Estimates for ideal, clean interfaces

film of Sb2Te(0001) (P-3m1) on RbNdO2(0001) (R-3m) | ML-r²SCAN+rVV10 (remark: this method failed a lab check: work of separation) | work of separation: 0.33 J/m²
film of Tc(10-11) (P63/mmc) on RuO2(110) (P42/mnm) | ML-r²SCAN+rVV10 | work of separation: 3.57 J/m²
film of YCuS2(100) (Pnma) on PbSe(100) (Fm-3m) | ML-r²SCAN+rVV10 | work of separation: 0.39 J/m²
film of SrTl(111) (Pm-3m) on HfIr3(111) (Pm-3m) | ML-r²SCAN+rVV10 | work of separation: 2.92 J/m²
film of NiAl(110) (Pm-3m) on Ti6Ge5(011) (Ibam) | ML-r²SCAN+rVV10 | work of separation: 2.94 J/m²
Pm-3m MgAg(110) on F-43m TiNiSn(110) | ML-r²SCAN+rVV10 (remark: this method failed a lab check: work of separation) | work of separation: 2.45 J/m²
Ta(110)/Na2O(111) interface | ML-r²SCAN+rVV10 (remark: this method failed a lab check: a work of adhesion's change between two substrates) | work of separation: 0.47 J/m²
film of LiC(101) (Immm) on TbAsO4(100) (I41/amd) | ML-r²SCAN+rVV10 | work of separation: 0.63 J/m²
Pm-3m LiTl(100) on Fm-3m RbBr(100) | ML-r²SCAN+rVV10 (remark: this method failed a lab check: work of separation) | work of separation: 0.31 J/m²
film of AgBr(110) (Fm-3m) on BeO2H2(001) (P212121) | ML-r²SCAN+rVV10 | work of separation: 0.27 J/m²
Ti(0001) on TiSi2(111) (C49 structure) | ML-r²SCAN+rVV10 (remark: this method has passed no lab check, and failed one on pairs that react) | work of separation: 4.35 J/m²
film of WSi2(110) (I4/mmm) on InS(010) (Pnnm) | ML-r²SCAN+rVV10 (remark: this method failed a lab check: work of separation) | work of separation: 1.62 J/m²
Fm-3m Ni(100) on I-42d AgAlTe2(110) | ML-r²SCAN+rVV10 (remark: this method failed a lab check: work of separation) | work of separation: 1.96 J/m²
P-3m1 PtSe2(0001) on P6/mmm LaGa2(10-11) | ML-r²SCAN+rVV10 | work of separation: 1.04 J/m²
film of Cu2CdSiS4(010) (Pmn21) on SnS2(0001) (P-3m1) | ML-r²SCAN+rVV10 | work of separation: 0.3 J/m²
film of LaPt2(111) (Fd-3m) on Nb(110) (Im-3m) | ML-r²SCAN+rVV10 | work of separation: 3.23 J/m²
film of W(110) (Im-3m) on TiB(101) (Pnma) | ML-r²SCAN+rVV10 | work of separation: 4.9 J/m²
film of Pr2O2Te(101) (I4/mmm) on CaSO4(001) (Cmcm) | ML-r²SCAN+rVV10 | work of separation: 0.41 J/m²
Ga(010)/NbO(110) interface | ML-r²SCAN+rVV10 (remark: this method has passed no lab check, and failed one on pairs that react) | work of separation: 2.54 J/m²
film of NbRu(101) (P4/mmm) on PaN(100) (Fm-3m) | ML-r²SCAN+rVV10 | work of separation: 3.27 J/m²
film of SmRh(110) (Pm-3m) on TiSe2(0001) (P-3m1) | ML-r²SCAN+rVV10 | work of separation: 1.65 J/m²
film of Th(100) (Fm-3m) on ZrMo2(100) (Fd-3m) | ML-r²SCAN+rVV10 | work of separation: 3.37 J/m²
film of NbP(101) (I41md) on PtCoO2(0001) (R-3m) | ML-r²SCAN+rVV10 | work of separation: 5.54 J/m²
film of AlInAs2(001) (P-4m2) [zincblende (100)] on AlNbO4(001) (C2/m) | ML-r²SCAN+rVV10 | work of separation: 0.52 J/m²
film of NaF(100) (Fm-3m) on RbN3(101) (I4/mcm) | ML-r²SCAN+rVV10 | work of separation: 0.21 J/m²
R-3m RbDyS2(11-20) on Pnma SnS(100) | ML-r²SCAN+rVV10 | work of separation: 0.53 J/m²
film of NdAlO3(10-11) (R-3c) on BaI2(001) (Pnma) | ML-r²SCAN+rVV10 | work of separation: 0.78 J/m²
film of VB(010) (Cmcm) on Ni3C(01-12) (R-3c) | ML-r²SCAN+rVV10 | work of separation: 5.18 J/m²
film of Cu2ZnGeTe4(001) (I-4) on CsBr(100) (Pm-3m) | ML-r²SCAN+rVV10 | work of separation: 0.3 J/m²
film of Li(110) (Im-3m) on NdSe2(100) (P21/c) | ML-r²SCAN+rVV10 (remark: this method failed a lab check: work of separation) | work of separation: 1.34 J/m²
film of Mg(0001) (P63/mmc) on Hf2Si(101) (I4/mcm) | ML-r²SCAN+rVV10 | work of separation: 2 J/m²
Pd(001)/SrSnO3(001) interface | ML-r²SCAN+rVV10 (remark: this method failed a lab check: a work of adhesion's change between two substrates) | work of separation: 1.76 J/m²